{"formula": "R-3m RbYS2(10-14) on I4/m Ga2Te5(121)", "xc": "ML-r²SCAN+rVV10 with HSE06 band edges", "valence offset (film less substrate) [eV]": -0.80}
{"formula": "As2Se3", "sg": "P-1, No. 2", "case": "antisite As on the Se sublattice", "xc": "ML-r²SCAN+rVV10 with HSE06 band edges", "remark": "further charges may be stable", "transition level above valence band (+1/0) [eV]": 0.58}